These calculated values have been blurred a little, so none is exact

Q: What does approximate HSE06 give for Sb on Si's site next to interstitial Si in silicon?
A: The binding energy of the neutral pair is 0.4 eV.

Q: What does approximate HSE06 give for substitutional In on the Ga sublattice next to a Ga interstitial in β-Ga2O3 in C2/m?
A: The association energy for In_Ga(0) + Ga_i(+3) → In_Ga–Ga_i(+3) is -0.08 eV.